Estimated by a model fitted to DFT

When Fm-3m ThGe(100) on F-43m InP(110) is calculated with ML-estimated r2SCAN+rVV10 (remark: this method failed a lab check: work of separation), the work of separation is 1.15 J/m².

When a film of TiRu(111) on FeRh(110) is calculated with ML-estimated r2SCAN+rVV10, the work of separation is 4.06 J/m².